Estimates, from a fitted model

Columns: ML-estimated enthalpy of formation from the elements [eV/atom]; ML-estimated total thermal conductivity [W m⁻¹ K⁻¹]
O6SeY2, -2.7 4.05
LiO6, -0.36 1.94
KBiF4, -2.6 1.03
Ti2CrO6, -2.9 4.97
Br6PrSc, -2.1 0.70
ClI4RbSr2, -2.0 0.59
Co0.7Ru0.3As2.92, -0.29 7.4
Ce5Ir3, -0.72 1.48
GeH4O10Te2, -1.2 2.77
AuTa, -0.13 36.5
CoSe3, -0.34 3.33
La2O7Tc2, -2.8 3.49
SnV4, -0.15 7.2
GdH4Li, -0.58 3.41
orthorhombic CoN6 (#62), 0.63 4.68
CsH7Na3Pr, -0.41 1.55